Predictions of a model fitted to DFT for real and hypothetical materials

At the ML-r2SCAN+rVV10 level, C₅H₁₁IN₂ScS (P-1) shows a hole mass of 6 m_0. At the ML-r2SCAN+rVV10 level, KRbMgZnSe7 (P1) shows a hole mass of 2.2 m_0. According to ML-r²SCAN, Ca₂CN₂Cl₂ (C2/m) has a hole mass of 2.8 m_0. At the ML-r²SCAN level, MgNa₂Br₄ (Pnma) shows a hole mass of 3 m_0. According to ML-r2SCAN+rVV10, BeSr₂P₂ (Ibam) has a hole mass of 0.5 m_0. At the ML-r²SCAN level, BeCa₂P₂ (Cmc2₁) shows a hole mass of 0.5 m_0. At the ML-r2SCAN+rVV10, without spin-orbit coupling, averaged at 300 K, over all directions level, Ga₂MgTe₄ (I-4) shows an average effective mass of holes of 0.7 m_0. At the ML-r2SCAN+rVV10 level, Ag2PbSnCl6 (R3) shows a hole mass of 2.2 m_0. At the ML-r2SCAN+U level, BaNiTi₂O₆ (R-3m) shows a hole mass of 3.2 m_0. At the ML-r²SCAN level, NaTl(SO₄)₂·H₂O (P3₁21) shows a hole mass of 10 m_0. At the ML-r²SCAN level, Zn2MoSiN4 (R3m) shows a hole mass of 0.8 m_0. According to ML-r2SCAN+U, La₂CuTlO₄ (P-6m2) has a hole mass of 4 m_0.